Estimated by a model fitted to DFT

{"formula": "Ac(100) deposited on Ca(100)", "xc": "ML-predicted r²SCAN+rVV10", "work of separation W_sep [J/m^2]": 1.33}
{"formula": "Au(111) deposited on Cu2SnTe3(010)", "xc": "ML-predicted r²SCAN+rVV10", "work of separation W_sep [J/m^2]": 0.92}
{"formula": "Cu(001)/TiSi(001)", "xc": "ML-predicted r²SCAN+rVV10", "remark": "this method has passed no lab check, and failed one on pairs that react", "work of separation W_sep [J/m^2]": 2.92}
{"formula": "Mg2GeO4(111) deposited on Ca2SnO4(010)", "xc": "ML-predicted r²SCAN+rVV10", "work of separation W_sep [J/m^2]": 2.57}
{"formula": "cubic GaN(111)B deposited on BaSb2O6(11-20)", "xc": "ML-predicted r²SCAN+rVV10", "work of separation W_sep [J/m^2]": 2.24}
{"formula": "Sc2O2S(0001) deposited on CaCrO4(110)", "xc": "ML-predicted r²SCAN+rVV10", "work of separation W_sep [J/m^2]": 0.78}
{"formula": "Be(10-11) deposited on Cu(111)", "xc": "ML-predicted r²SCAN+rVV10", "work of separation W_sep [J/m^2]": 3.81}
{"formula": "CuMnAs(100) deposited on hexagonal C(0001)", "xc": "ML-predicted r²SCAN+rVV10", "work of separation W_sep [J/m^2]": 0.37}
{"formula": "LuRh2(100) deposited on FeNi(001)", "xc": "ML-predicted r²SCAN+rVV10", "work of separation W_sep [J/m^2]": 4.09}
{"formula": "Cd(0001) deposited on Li2Se(111)", "xc": "ML-predicted r²SCAN+rVV10", "remark": "this method failed a lab check: work of separation", "work of separation W_sep [J/m^2]": 0.4}
{"formula": "Ti(0001)/YVO4(100)", "xc": "ML-predicted r²SCAN+rVV10", "remark": "this method failed a lab check: a work of adhesion's change between two substrates", "work of separation W_sep [J/m^2]": 2.9}
{"formula": "C2 Ni5Ge3(100) on P-3m1 TiTe2(0001)", "xc": "ML-predicted r²SCAN+rVV10", "work of separation W_sep [J/m^2]": 1.26}